Properties predicted by machine learning

ML-PBE0 run on monoclinic In24La7AgO48 (C2) finished: formation enthalpy = -1.98 eV atom⁻¹
ML-DFT (r2SCAN) run on tetragonal InZn2CaO4 (I-42m) finished: formation enthalpy = -1.84 eV atom⁻¹
ML-DFT (r2SCAN) run on Ba4IrCu3 (Pm) finished: formation enthalpy = -0.07 eV atom⁻¹
ML-DFT (r2SCAN) run on hexagonal CrSc7B16 (P6/mmm) finished: formation enthalpy = -0.84 eV atom⁻¹